Machine-learning estimates, not calculations

Compound	System	Theory	Complex binding energy, P_Hf(-3) + Si_Hf(-1) → P_Hf–Si_Hf(-4) [eV]
monoclinic HfO2	P_Hf-Si_Hf pair	ML-estimated HSE06	0.28